Estimates, from a fitted model

Columns: ML-estimated Debye characteristic temperature [K]; ML-estimated point of fusion [K]; ML-estimated thermal conductivity λ [W m⁻¹ K⁻¹]; ML-estimated formation energy [eV/atom]; ML-estimated Vickers hardness H_V [GPa]
VTa₂Sr₃O₉: 441 2301 2.4 -3.2 11
SiNb₄N₄H₁₀: 474 985 9 -0.48 6.5
SeAuAs2: 180 806 1.5 -0.08 1.8
SnAl₂Te [I4̄2d, tetragonal]: 269 952 10 -0.21 3.1
AsRu₂: 330 1643 5.9 -0.17 6.9
CoGaAl₄Ge₂: 410 1004 31 -0.26 5.3
ScO: 666 2720 37 -3.2 11
Ir₂HfSb: 256 2281 18 -0.73 6.9
Tl3InSnS4: 146 826 0.43 -0.50 0.78
LuSiNi: 323 1851 16 -0.9 8
Ni₃ZnC: 306 1367 15 -0.12 5.9
Ag₂MgGeTe₄: 170 947 0.77 -0.31 1.7
LaSr₀.₂Ba₀.₈NiO₄ [I4/mmm, tetragonal]: 360 1790 3.2 -2.7 7.0
PbCeSe: 188 1666 3.8 -1.4 2.1
Nb₃TiSe₆: 290 1738 2.1 -1.1 4.8
CuSn₄K₃: 180 783 1.0 -0.28 1.2
CrAs2: 431 1324 6.4 -0.22 7.1
Co₂NaSe₂ [I4/mmm, tetragonal]: 219 1142 2.8 -0.52 1.9
NdNi2P1.44Ge0.56: 398 1728 19 -0.9 5.5
Ce₀.₀₇₆₉Fe₀.₃₇₅₁Cr₀.₀₃₂₆Ga₀.₅₁₅₄: 358 1310 5.7 -0.29 6.3
TeP: 195 704 2.8 0.02 1.6
La3HfBi0.35Sb4.65: 223 1873 8 -1.1 3.5
K2Zr2Mo2O [I4/mmm]: 223 1313 4.6 -0.72 3.3
CoCaSb: 279 1458 2.9 -0.59 4.4
MnRhSn5 [P4/mmm]: 246 1003 13 -0.24 2.6
Ti0.876Fe1.214Mo0.21Pt0.7 [P63/mmc]: 352 1718 9 -0.48 8
ZnCa₂Te₀.₂S₀.₈O₆ [I4/m, tetragonal]: 442 1544 1.8 -2.5 6.0
Ta₄Mn₃LaO₁₂: 409 1838 2.3 -2.8 11
Ba₄MnBr₂O₄: 221 1495 1.3 -2.8 2.5
Sr₀.₆Er₀.₄: 143 1055 3.9 -0.01 0.59
BaAs2Os2 [I4/mmm]: 250 1859 11 -0.45 4.9
SiAuS [P213]: 224 969 1.8 -0.27 3.6